Estimates, from a fitted model

# ML-estimated volume per atom [Å³]; ML-estimated coefficient of thermal expansion [ppm/°C]; ML-estimated bulk modulus [GPa]
H₁₄N₁₂O₁₂V₂Zn = 9.9 24.4 20
cadmium beryllium antimonide (Cd₀.₀₃Be₂.₉₇Sb₂) = 17.4 15.7 66
TlH₂I₅ = 34 33.1 9
cerium silver cadmium arsenide (CeAgCdAs₂) = 23 13.8 64
intermetallic ScIn₁₂ = 25 24.1 46
C₇IO₄ = 15.8 26.3 10
Ce₁₂C₆I₁₇ = 33 18.2 24
potassium lithium gallium chloride (K₂LiGaCl₆) = 24 34.2 22
Cu2TiI4 = 30 22.3 19
indium copper sulfide (In₂CuS₄) = 21 11.0 69
magnesium gallium oxide (Mg₂GaO₄) = 10.3 8.6 160
Ca3SiCl2S4 = 24 16.3 41
MoSe₂O₇ = 14.2 21.1 33
Be4H = 7.6 12.8 90
FeEuS₃O₁₂ = 12.8 10.2 53
HoBPt = 15.8 8.9 160